At the ML-r2SCAN+rVV10 level, Ga4Sb3As (space group P-43m) (remark: without LO-TO splitting) shows a highest phonon wavenumber at q = 0 (without LO–TO splitting) of 238 cm⁻¹.

According to ML-r2SCAN, NiSi3P4 (space group R3m, no. 160) (remark: without LO-TO splitting) has a highest phonon wavenumber at q = 0 (without LO–TO splitting) of 531 cm⁻¹.

According to ML-r2SCAN+U, SrCoP2O7 (space group P21/c, no. 14) (remark: without LO-TO splitting) has a highest phonon wavenumber at q = 0 (without LO–TO splitting) of 1209 cm⁻¹.

According to ML-r2SCAN, Ag2Cr3Hf4Zr3O24 (space group C2, no. 5) (remark: without LO-TO splitting) has a highest phonon wavenumber at q = 0 (without LO–TO splitting) of 939 cm⁻¹.

According to ML-r2SCAN, ordered CoSnSb0.5P1.5 (space group P2221, no. 17) (remark: without LO-TO splitting) has a highest phonon wavenumber at q = 0 (without LO–TO splitting) of 382 cm⁻¹.

At the ML-r2SCAN+rVV10 level, ZnCuSiAgTe5S2 (space group P1, no. 1) (remark: without LO-TO splitting) shows a highest phonon wavenumber at q = 0 (without LO–TO splitting) of 468 cm⁻¹.

At the ML-r2SCAN level, ordered Ba2Si0.5Ge0.5Se4 (space group Ama2, no. 40) (remark: without LO-TO splitting) shows a highest phonon wavenumber at q = 0 (without LO–TO splitting) of 405 cm⁻¹.

At the ML-r2SCAN+rVV10 level, ordered In0.9375Ga0.0625N (space group I-43m, no. 217) (remark: without LO-TO splitting) shows a highest phonon wavenumber at q = 0 (without LO–TO splitting) of 625 cm⁻¹.

At the ML-r2SCAN level, Sc2WO6 (space group P2/c, no. 13) (remark: without LO-TO splitting) shows a highest phonon wavenumber at q = 0 (without LO–TO splitting) of 869 cm⁻¹.

According to ML-r2SCAN+rVV10, SnGeSeS (space group P21/m) (remark: without LO-TO splitting) has a highest phonon wavenumber at q = 0 (without LO–TO splitting) of 287 cm⁻¹.

According to ML-HSE06, BeFeV2O7 (space group C2, no. 5) (remark: without LO-TO splitting) has a highest phonon wavenumber at q = 0 (without LO–TO splitting) of 980 cm⁻¹.

According to ML-r2SCAN+U, AlCr2VO6 (space group R3, no. 146) (remark: without LO-TO splitting) has a highest phonon wavenumber at q = 0 (without LO–TO splitting) of 696 cm⁻¹.

According to ML-r2SCAN, Ca3Cu2O4F2 (space group I4/mmm, no. 139) (remark: without LO-TO splitting) has a highest phonon wavenumber at q = 0 (without LO–TO splitting) of 615 cm⁻¹.

At the ML-r2SCAN level, AuGe (space group P63/mmc, no. 194) (remark: without LO-TO splitting) shows a highest phonon wavenumber at q = 0 (without LO–TO splitting) of 183 cm⁻¹.

At the ML-r2SCAN level, Ba4Sr2Cr3Hg3N12 (space group R-3m, no. 166) (remark: without LO-TO splitting) shows a highest phonon wavenumber at q = 0 (without LO–TO splitting) of 968 cm⁻¹.

At the ML-PBEsol+U level, AgBiCr2S6(S2) (space group C2/m, no. 12) (remark: without LO-TO splitting) shows a highest phonon wavenumber at q = 0 (without LO–TO splitting) of 439 cm⁻¹.

According to ML-r2SCAN+rVV10, Na2Se·5H2O (space group Cmcm, no. 63) (remark: without LO-TO splitting) has a highest phonon wavenumber at q = 0 (without LO–TO splitting) of 3728 cm⁻¹.

At the ML-HSE06 level, Sn4MoAs6P2Se3O32 (space group Pmc21, no. 26) (remark: without LO-TO splitting) shows a highest phonon wavenumber at q = 0 (without LO–TO splitting) of 1175 cm⁻¹.

According to ML-r2SCAN, Ag2O3 (space group R-3c, no. 167) (remark: without LO-TO splitting) has a highest phonon wavenumber at q = 0 (without LO–TO splitting) of 537 cm⁻¹.

At the ML-r2SCAN level, LaCo3 (space group Pm-3m, no. 221) (remark: without LO-TO splitting) shows a highest phonon wavenumber at q = 0 (without LO–TO splitting) of 244 cm⁻¹.

At the ML-r2SCAN+U level, FeBi2O4 (space group I41/amd, no. 141) (remark: without LO-TO splitting) shows a highest phonon wavenumber at q = 0 (without LO–TO splitting) of 586 cm⁻¹.

At the ML-r2SCAN level, LuAgOS (space group P4/nmm, no. 129) (remark: without LO-TO splitting) shows a highest phonon wavenumber at q = 0 (without LO–TO splitting) of 553 cm⁻¹.

At the ML-HSE06 level, SrZnMo2WO11 (space group P21, no. 4) (remark: without LO-TO splitting) shows a highest phonon wavenumber at q = 0 (without LO–TO splitting) of 1008 cm⁻¹.

At the ML-r2SCAN level, Mo6Pd7Si16 (space group Fm-3m, no. 225) (remark: without LO-TO splitting) shows a highest phonon wavenumber at q = 0 (without LO–TO splitting) of 442 cm⁻¹.